ML-DFT (r2SCAN) predicts that FeSn2Y2 [C2/c] has an unscreened plasma frequency of 1.56 eV.